Estimates, from a fitted model

# ML-estimated band gap [electron-volts]; ML-estimated incompressibility [gigapascals]; ML-estimated Debye temperature θ_D [kelvin]
cubic Hg5Ge2S8 (#216): 1.9 44 174
orthorhombic PrHoO3 (#62): 5.4 150 406
Cs3Sb0.55Nd1.45Cl9: 4.1 17 160
monoclinic Cs0.5K0.5AuBr4 (#14): 1.9 12 106
trigonal CaBaZnN2 (#164): 1.7 68 321
Lu2Co0.95Mg0.05MnO6: 1.5 190 408
Zr0.04Hf0.96O2: 5.6 200 483
cubic CePd3O4 (#223): 0.45 190 355
EuS0.3O0.7: 1.2 90 309
LaYFe2O6: 2.0 170 489
Eu6K2O19Ti3Zn3: 3.1 140 416
K4CdGe0.06P1.94: 1.4 18 198
Sn0.92In0.08N2: 2.0 190 543
SrHgSeO4 (Ama2): 3.8 51 235
Ga1.84Sn0.16O3: 4.9 180 538
orthorhombic Gd0.9Sc1.1Se3 (#63): 1.2 68 248